ML estimates for materials that may not exist (not first-principles results).

* K4HgBr6 (P4/mnc, tetragonal): ML-r²SCAN+rVV10 highest longitudinal phonon frequency at gamma 184 cm-1
* Y3Pt (Pm-3m, cubic): ML-DFT (r2SCAN) universal anisotropy index 0.5